Estimates, from a fitted model

Columns: ML-estimated room-temperature thermal conductivity [W/(m K)]; ML-estimated enthalpy of formation [eV/atom]; ML-estimated Debye temperature [K]
Sn2Mn3Te6: 1.2 -0.39 150
BiCsO2: 1.1 -1.44 150
CsP5: 1.8 -0.31 170
In0.37Ga1.63O3: 10 -2.18 510
Ag3SbSe4: 0.43 -0.15 150
CrSnSe3: 1.6 -0.57 210
Mg3Zn3Ge3Sb6P2: 2.1 -0.24 270
TbSI: 1.6 -2.07 170